Estimates, from a fitted model

ML-estimated lattice thermal conductivity [W/(m K)]
MnAl0.1B0.9, 30.5
OsBi2Te, 1.53
Nb0.833Pt0.017CoSb, 4.14
LiAl0.5Cu0.5, 7.7
Sr5Ga2Sb6, 0.96
Mg3In3Bi2SeBr10, 0.84
Ba0.4Fe1.6P, 6.3
FeCoSb6, 3.76
Pb0.97Cr0.03Se, 1.55
Nd0.85HfFe3Sb12, 1.16
ScMn4Tl8, 1.55
BaCuS2, 1.16
HfCd2Ag2, 2.45
TaTiGe, 12.0
HoNiP, 6.7
Zn6CdSiAs6, 1.79